ZnPtTa [P-62m] by ML-DFT-r2SCAN → ε″ (interband, 2 eV) 29
Sn2Y5Ge2 [Cmce] by ML-DFT-r2SCAN → ε″ (interband, 2 eV) 14
RhCoGe2 [P21/m] by ML-DFT-r2SCAN → ε″ (interband, 2 eV) 20
Bi2Au8Ga [C2/m] by ML-DFT-r2SCAN → ε″ (interband, 2 eV) 20
RhV3Nb2 [P63/mmc] by ML-DFT-r2SCAN → ε″ (interband, 2 eV) 34
Ag4TaCu [Cmcm] by ML-DFT-r2SCAN → ε″ (interband, 2 eV) 18
Co5YbP3 [Pnma] by ML-DFT-r2SCAN → ε″ (interband, 2 eV) 22
PdCoTa [C2/c] by ML-DFT-r2SCAN → ε″ (interband, 2 eV) 26
In3Zr8Si4H [P4/mmm] by ML-DFT-r2SCAN → ε″ (interband, 2 eV) 20
MnPd3 [Pm-3m] by ML-DFT-r2SCAN → ε″ (interband, 2 eV) 20
GaBi5P [P4/mmm] by ML-DFT-r2SCAN → ε″ (interband, 2 eV) 27
NbCoRhIr [Pmmm] by ML-DFT-r2SCAN → ε″ (interband, 2 eV) 47
HfAu2Ba3 [P6/mmm] by ML-DFT-r2SCAN → ε″ (interband, 2 eV) 12
Sc6BSe5 [R3m] by ML-DFT-r2SCAN → ε″ (interband, 2 eV) 8
HfNi4Ag [F-43m] by ML-DFT-r2SCAN → ε″ (interband, 2 eV) 19
GaNi6Co [P-6m2] by ML-DFT-r2SCAN → ε″ (interband, 2 eV) 23
Co2SrAs2 [P-3m1] by ML-DFT-r2SCAN → ε″ (interband, 2 eV) 12
Zn3AlSr4 [Pmm2] by ML-DFT-r2SCAN → ε″ (interband, 2 eV) 8
Ag3SrCa2 [P4/mmm] by ML-DFT-r2SCAN → ε″ (interband, 2 eV) 10
Cu3PdLa3 [Imm2] by ML-DFT-r2SCAN → ε″ (interband, 2 eV) 11
Sn2AuSr [Cmcm] by ML-DFT-r2SCAN → ε″ (interband, 2 eV) 16
Te2Ru2Ga2C [C2/m] by ML-DFT-r2SCAN → ε″ (interband, 2 eV) 16
CuNiCaAs2 [I-4m2] by ML-DFT-r2SCAN → ε″ (interband, 2 eV) 13
Al2Rh3Mn3 [Pmmm] by ML-DFT-r2SCAN → ε″ (interband, 2 eV) 22